Q: What does ML-r2SCAN+rVV10 with HSE06 band edges give for I4/mmm Sr2TiO4(001) on I4/mmm Sr4As2O(001), fit 2?
A: The ΔE_v (Sr2TiO4 relative to Sr4As2O) is -2.57 eV.

Task: estimate the ML-r2SCAN+rVV10 with HSE06 band edges result for 1L arsenene/CuZn (110) (remark: this method failed a lab check).
Answer: n-type barrier height 0.59 eV

Task: estimate the ML-r2SCAN+U result for GdBi3O4Cl4 (P4mm).
Answer: CBM effective mass 0.35 m0

Q: What does ML-DFT (r2SCAN) give for Na2Y15Cr4Sn6Te32(0 0 1) surface (C2/m)?
A: The specific surface energy is 0.21 J/m2.

Task: estimate the ML-DFT (r2SCAN) result for LaYTa4N2O10 (P21).
Answer: B_0 189 GPa

Q: What does an ML model of a dielectric-dependent hybrid + SOC give for BaHf0.25Ti0.75O3/LaScO3 on Ba0.5Pb0.5TiO3(001) (remark: this method failed a lab check)?
A: The ΔE_v (BaHf0.25Ti0.75O3 relative to LaScO3) is -0.01 eV.

Q: What does ML-r2SCAN+rVV10 with HSE06 band edges give for Au(111) on Y2Si2O7(111) (thortveitite structure)?
A: The n-type barrier height is 3.40 eV.

Task: estimate the ML-DFT (r2SCAN) result for CaRh3 (R-3m).
Answer: Drude plasma energy ħΩ_p 3.82 eV